Estimates for ideal, clean interfaces

surrogate r²SCAN+rVV10 gives I4/mcm CoSn2(100) on F-43m ZnSe(110) (remark: this method failed a lab check: work of separation) an ideal work of separation of 0.51 J m-2. surrogate r²SCAN+rVV10 predicts that the Ta (100)/YNi2 (110) interface has an ideal work of separation of 4.15 J m-2. surrogate r²SCAN+rVV10 gives the PrHg (110)/CuInS2 (110) interface (remark: this method failed a lab check: work of separation) an ideal work of separation of 1.87 J m-2. surrogate r²SCAN+rVV10 gives the Ga2Se3 (010)/BiAlO3 (11-20) interface an ideal work of separation of 1.22 J m-2.